Predictions of a model fitted to DFT (not simulated directly):

ML-DFT-r2SCAN gives Ir₃Sn₆Sc₂MgSr₂ (Pnnm) an elastic constant C11 of 135 GPa.

ML-r2SCAN+U predicts that Co₃Se₄O₁₀F₂ (C2/m) has an elastic constant C11 of 99 GPa.

ML-DFT-r2SCAN gives Ni₄FeTe₃ (Immm) an elastic constant C11 of 130 GPa.

ML-DFT-r2SCAN gives Rh₅YGe₃ (Pnma) an elastic constant C11 of 269 GPa.

ML-DFT-r2SCAN predicts that Al₅Mn₄ (C2/m) has an elastic constant C11 of 185 GPa.

ML-DFT-r2SCAN predicts that Zr4InC2 (R-3m) has an elastic constant C11 of 280 GPa.

ML-DFT-r2SCAN gives OsSmSi₂ (Pnma) an elastic constant C11 of 249 GPa.

ML-DFT-r2SCAN gives Y2IrNiAl4 (Amm2) an elastic constant C11 of 165 GPa.

ML-DFT-r2SCAN predicts that Ba3GaCuC2O9 (P-1) has an elastic constant C11 of 119 GPa.

ML-DFT-r2SCAN predicts that MnWTa₄ (P4/mmm) has an elastic constant C11 of 385 GPa.

ML-DFT-r2SCAN gives Au₂RhMg (P6/mmm) an elastic constant C11 of 219 GPa.

ML-DFT-r2SCAN gives Ir₂AgSi₂ (I4/mmm) an elastic constant C11 of 322 GPa.